| compound | functional | remark | work of interfacial separation [J/m²] |
|---|---|---|---|
| P-3m1 BaMg2Bi2(10-11) on P63mc BeO(10-10) | ML-r2SCAN+rVV10 | this method failed a lab check | 0.59 |
| film of Ag4SiO4(101) [P42/n] on InAs(111)A [F-43m] | ML-r2SCAN+rVV10 | this method failed a lab check | 1.43 |
| I4/mmm Pt2Si(101) on Fm-3m KF(100) | ML-r2SCAN+rVV10 | this method failed a lab check | 0.40 |
| film of WC(10-10) [P-6m2] on TmAu(110) [Pm-3m], coincidence cell 2 | ML-r2SCAN+rVV10 | this method failed a lab check | 3.35 |
| film of RbYS2(11-20) [R-3m] on MgS(100) [Fm-3m] | ML-r2SCAN+rVV10 | this method failed a lab check | 0.50 |
| Cmcm ZrSi2(010) on P42/mnm MnO2(100) | ML-r2SCAN+rVV10 | this method failed a lab check | 4.05 |
| P63mc InN(0001)A on P42/mnm MgF2(110) | ML-r2SCAN+rVV10 | this method failed a lab check | 0.88 |
| F-43m CuCl(110) on I-42d ZnCN2(110) | ML-r2SCAN+rVV10 | this method failed a lab check | 0.46 |
| film of MgGeP2(001) [I-42d] on Ba2OTe(001) [P4/nmm] | ML-r2SCAN+rVV10 | this method failed a lab check | 0.55 |
| film of ScAl3C3(10-14) [P63/mmc] on ScAlN2(010) [Pmc21] [wurtzite (10-10)], coincidence cell 2 | ML-r2SCAN+rVV10 | this method failed a lab check | 2.41 |
| film of Pd3Te2(021) [Cmcm] on Ti4O5(100) [I4/m] | ML-r2SCAN+rVV10 | this method failed a lab check | 2.28 |
| I41/amd Mo2N(101) on Pnnm In4Te3(010) | ML-r2SCAN+rVV10 | this method failed a lab check | 2.39 |